Rough figures, taken from calculations and perturbed at random

According to approximate HSE06, a pair made of an O vacancy defect and an Y dopant on a Hf site (VO–YHf) in HfO<sub>2</sub> [#29] has an association energy for Y<sub>Hf</sub>′ + Vac<sub>O</sub><sup>×</sup> -> (Y<sub>Hf</sub>-Vac<sub>O</sub>)′ (isolated defects minus complex) of 0.08 eV.